| compound | theory | remark | effective work function [eV] |
|---|---|---|---|
| Rh3Cr gate electrode on Al2O3 | ML-r2SCAN | a learned potential made the glass; this method failed a lab check | 4.7 |
| crystalline W3Co gate electrode on HfO2, interfacial oxygen 7 nm⁻² | ML-r2SCAN | a learned potential made the glass; this method failed a lab check | 4.5 |
| largely disordered Sr3Hf gate electrode on Al2O3 | ML-r2SCAN | a learned potential made the glass; this method failed a lab check | 3.2 |
| crystalline Ir3TaMo4 gate electrode on Al2O3, interfacial oxygen 4.5 nm⁻² | ML-r2SCAN | a learned potential made the glass; this method failed a lab check | 4.9 |
| Be3Hf on amorphous SiO2 | ML-r2SCAN | a learned potential made the glass; this method failed a lab check | 3.8 |
| crystalline Hf3MoN4 gate electrode on HfO2 | ML-r2SCAN | a learned potential made the glass; this method failed a lab check | 3.7 |
| largely disordered Ca3Ti on amorphous Al2O3 | ML-r2SCAN | a learned potential made the glass; this method failed a lab check | 3.2 |
| crystalline Nb3W on amorphous ZrO2 with 7 O/nm² between them | ML-r2SCAN | a learned potential made the glass; this method failed a lab check | 4.0 |
| Cd gate electrode on Al2O3 | ML-r2SCAN | a learned potential made the glass; this method failed a lab check | 3.8 |
| Pt3Cd on amorphous SiO2 | ML-r2SCAN | a learned potential made the glass; this method failed a lab check | 4.3 |
| InTa gate electrode on HfO2 | ML-r2SCAN | a learned potential made the glass; this method failed a lab check | 4.0 |
| crystalline W3Zr gate electrode on HfO2 | ML-r2SCAN | a learned potential made the glass; this method failed a lab check | 3.7 |
| Sn3Mo gate electrode on Al2O3 | ML-r2SCAN | a learned potential made the glass; this method failed a lab check | 4.3 |
| W3Ni on amorphous Al2O3 with 7 O/nm² between them | ML-r2SCAN | a learned potential made the glass; this method failed a lab check | 4.8 |
| Bi3Fe gate electrode on ZrO2 | ML-r2SCAN | a learned potential made the glass; this method failed a lab check | 4.4 |
| Pt3Ga gate electrode on Al2O3 | ML-r2SCAN | a learned potential made the glass; this method failed a lab check | 5.0 |
| Zn3Si gate electrode on Al2O3 | ML-r2SCAN | a learned potential made the glass; this method failed a lab check | 3.9 |
| crystalline Zr3HfN4 gate electrode on Al2O3, interfacial oxygen 4.5 nm⁻² | ML-r2SCAN | a learned potential made the glass; this method failed a lab check | 4.3 |
| crystalline TiAg gate electrode on ZrO2, interfacial oxygen 4.5 nm⁻² | ML-r2SCAN | a learned potential made the glass; this method failed a lab check | 3.7 |
| Ru on amorphous HfSiO4 with 2 O/nm² between them | ML-r2SCAN | a learned potential made the glass; this method failed a lab check | 4.9 |
| ScZr gate electrode on SiO2 | ML-r2SCAN | a learned potential made the glass; this method failed a lab check | 3.4 |
| Bi3Pb gate electrode on HfO2 | ML-r2SCAN | a learned potential made the glass; this method failed a lab check | 4.3 |
| Al3Cu on amorphous HfO2 | ML-r2SCAN | a learned potential made the glass; this method failed a lab check | 3.4 |
| Al3Ti gate electrode on HfSiO4 | ML-r2SCAN | a learned potential made the glass; this method failed a lab check | 3.9 |